# Estimates from a network trained on simulations for known or invented materials (not first-principles results)

[ML-r²SCAN+rVV10 with HSE06 band edges] KMgF3 (110)/CsCl (110) interface: valence band discontinuity ΔE_v (positive if higher in KMgF3) = -2.9 eV
[ML-RPBE] Fe2Co3Ge (P-3m1), (10-14) surface: RPBE adsorption energy of C = 1.6 eV
[ML-r²SCAN] MnCu4(121) surface (I4/m): r²SCAN adsorption energy of CO = -1.0 eV
[ML-r²SCAN] Ag6S2F3 (P-1): plasma frequency ω_p = 2.0 eV
[ML-r²SCAN+rVV10 with HSE06 band edges] Al (111) on top of KDyS2 (10-14) (remark: this method failed a lab check; 4f levels left out): electron Schottky barrier = 0.8 eV
[ML-r²SCAN+rVV10] CsLi5Se2Cl14 (C2/c): effective mass of electrons = 2.6 m0
[ML-r²SCAN+rVV10] Al4Ga3Ni3Ge2 (C2/m): predicted bandgap energy = 0.0 eV
[ML-r²SCAN+rVV10] Sn2TaO6 (C2): predicted bandgap energy = 1.4 eV
[ML-HSE] a-Ta22Ge65As13 (at.%) (remark: a learned potential made the glass): predicted E_g excluding tail states = 2.0 eV
[ML-r²SCAN] SmTaB4 (Pbam), (100) surface: specific surface energy = 2.6 J/m^2
[ML-HSE] Na3InP2 (P4_2/nmc): predicted bandgap energy = 1.5 eV
[ML-r²SCAN] Sr2IrNi3Al4 (P-4m2): bulk modulus K = 83 GPa
[ML-r²SCAN] CuGa5 (P4/mmm): G = 15 GPa
[ML-r²SCAN] ZrN/Si (111) stack: interface energy E_int = 1.5 J/m^2
[ML-r²SCAN] ZrRh2In (P4/mmm), (211) surface: work function Φ = 4.0 eV
[ML-r²SCAN and r²SCAN+rVV10] GeTeS (P21/c): static dielectric constant κ = 10